Neural-network predictions (not first-principles results)

ML-r2SCAN predicts that amorphous SiO2/HfO2 with a dipole layer of Ni oxide (10.9×10¹⁴ cations/cm²) (remark: a learned potential made the glass; this method failed a lab check; the HfO2 is largely crystalline) has a threshold voltage shift ΔV_th of -0.44 V. ML-r2SCAN+rVV10 gives TlAgTe(001)/CaCN2(11-20) (remark: this method failed a lab check) a separation work of 0.6 J/m2. ML-RPBE gives a (213) slab of PdRh3 (space group No. 139) an E_vac − E_F of 4.7 eV. ML-r2SCAN+rVV10 gives a (100) slab of Be2NiSiSe4 (space group No. 82) (from the bulk band edges) a VBM depth below vacuum of 5.3 eV. ML-r2SCAN+U gives NaTi3F9 (space group No. 12) an intraband plasma frequency of 1.1 eV. ML-r2SCAN gives La2TeS2 (space group No. 166) an estimated E_g of 2.4 eV. ML-r2SCAN predicts that dilute-limit Ge incorporation in β-tungsten has an E_sol relative to the pure solute element of 0.8 eV. ML-r2SCAN predicts that Tl3B3Se2S4 (space group No. 12) has a bulk elastic modulus of 19 GPa. ML-r2SCAN+rVV10 gives Ti3Al(0001)/TiSi(001) (remark: this method failed a lab check) a separation work of 3.6 J/m2. ML-r2SCAN gives a (221) slab of Ag5ZnGa (space group No. 123) a surface energy of 0.9 J/m2. ML-r2SCAN+rVV10 predicts that amorphous Sn66Ir19P15 oxide (remark: a learned potential made the glass) has a Young modulus of 99 GPa. ML-r2SCAN gives WCuSi2 (space group No. 12) an electrical resistivity at 300 K of 27 μΩ-cm. ML-HSE06 predicts that CaV2O4 (space group No. 57) has an enthalpy of formation of -2.8 eV per atom. ML-r2SCAN with HSE06's shift predicts that a-SiSrOx (Si:Sr = 79:21) (remark: a learned potential made the glass; this method failed a lab check) has an estimated optical band gap E_g from the Tauc plot of 6.6 eV. ML-r2SCAN gives a-Zn-In-O (cation ratio Zn:In = 77:23) (remark: a learned potential made the glass) a zero-frequency dielectric constant of 13. ML-r2SCAN gives dilute-limit Te incorporation in rhodium metal an E_sol relative to the pure solute element of 0.4 eV. ML-r2SCAN gives Li4Ca3Ge2N6 (space group No. 12) a bulk elastic modulus of 101 GPa. ML-r2SCAN predicts that Tl2Zn7CdS9 (space group No. 4) has a bulk elastic modulus of 55 GPa. ML-PBEsol gives a (101) slab of La2Y2Zn2InAu (space group No. 123) an E_vac − E_F of 3.2 eV. ML-r2SCAN+rVV10 predicts that a pair of Bi_Co and Co_Bi antisite defects in KCo2Bi2 (space group No. 12) (charge: 0) has an energy cost of swapping two nearby atoms of 2.1 eV. ML-r2SCAN+D3 predicts that a-Ge–As–Sb–Te (25 at.% Ge, 12 at.% As, 15 at.% Sb and 48 at.% Te) (remark: a learned potential made the glass) has an E_form of 0.1 eV per atom. ML-r2SCAN+rVV10 predicts that a (010) slab of Cs12Zn5CuSe12 (space group No. 1) has a surface energy of 0.3 J/m2. ML-r2SCAN predicts that Co2CuAl (space group No. 139) has an intraband plasma frequency of 5.5 eV. ML-r2SCAN+rVV10 predicts that amorphous Hf65La19Sc16 oxide (remark: a learned potential made the glass) has a mass density ρ_m of 8.0 g/cc.